Estimated by a model fitted to DFT

Formula; Theory; Remark; Result
rhenium(10-10) on Pt3Te4(0001); ML-estimated r²SCAN+rVV10; -; interface separation energy 2.06 J m⁻²
barium(110) deposited on silica(101) (α-cristobalite type); ML-estimated r²SCAN+rVV10; this method failed a lab check: a work of adhesion's change between two substrates; work of interfacial separation per unit area 0.35 J m⁻²